orthorhombic manganese nickel germanide (Mn2NiGe2) (Pmc21) by ML-DFT-r2SCAN -> shear modulus 57 GPa